Compound, Space group, Functional, Total magnetic moment per atom [μB per atom]
Sc3NiIr2, P-3m1, ML-DFT (r2SCAN), 0.001